ML estimates for materials that may not exist.

| formula | functional | remark | static relative permittivity |
|---|---|---|---|
| amorphous Ge30Sb22Te26Se22 | ML-r2SCAN | a learned potential made the glass | 31.5 |